Rough figures, taken from calculations and perturbed at random

m-ZrO2, Mg replacing a Zr atom / approximate HSE06 / 0/-2 level, VBM-referenced: 0.66 eV
monoclinic HfO2 in P21/c, Sn substituting for Hf paired with substitutional W on the Hf site at nearest-neighbour distance / approximate HSE06 / +2/+1 level, VBM-referenced: 2.63 eV
HfZrO4 in Pc, N on O's site next to N on O's site, an ordered alloy / approximate HSE06 (remark: N_O–N_O(+4) may not be converged) / transition level above valence band (+4/+3): 1.47 eV
monoclinic Ga2O3, one F atom in place of a host O atom and C occupying one O site side by side / approximate HSE06 (remark: C_O–F_O(+6) may not be converged; C_O–F_O(+5) may not be converged) / transition level above valence band (+6/+5): 0.16 eV